V3Ti3Sn2 (R32, no. 155)
functional: ML-r²SCAN
volume-normalized absorption cross section of a small nanosphere in water (400–700 nm): 13.7 μm²/μm³